Estimates only: a machine-learned model predicted what each named method would give, and no value below is a calculation or measurement. Some random noise has been added.

Method: ML-estimated HSE06; property: stepwise interstitial binding energy; structure: germanium containing an interstitial B atom attached to the vacancy-centred BV cluster (remark: all defects neutral); value: 5.5 eV.
For reference, the ML-estimated r2SCAN best-site segregation energy for one Ge atom in place of a host Si atom at an interface site in the amorphous Al2Hf2O7/Si(001) stack (remark: an idealized interface; a learned potential made the glass) is 0.09 eV.
Our ML-estimated HSE06 estimate of the pair binding strength (energy by which the neutral pair lies below its separate neutral constituents) for the nearest-neighbour configuration of Zr on the Ge sublattice and Al occupying one Ge site in Ge (Fd-3m) is 0.36 eV.
The table lists the ML-estimated r2SCAN+rVV10 relaxed separation energy per unit area for the In(101)/aluminium diboride-type ScB2(10-11) junction incorporating Cl at an areal density of 10.7 nm^-2 (remark: this method has passed no lab check, and failed one on pairs that react) as about 0.6 J/m2.
For a system consisting of the Na_i defect in the first coordination shell of the Pd-on-In substitution in bixbyite In2O3 (remark: all defects neutral), the ML-estimated HSE06 pair binding energy is about 0.3 eV.
[ML-estimated r2SCAN] The interface segregation energy for substitutional Al on the Si site at the interface that Si(001) forms with Ca (remark: an idealized interface) is -1.50 eV.
For reference, the ML-estimated HSE06 overall binding energy for a vacancy whose nearest neighbours include two N and two C in Si (Fd-3m) (remark: all defects neutral) is 6.5 eV.
For the interfacial dopant segregation energy of an extra Hf atom between lattice sites where NbO meets Si(111) (remark: an idealized interface), ML-estimated r2SCAN yields about -3.25 eV.
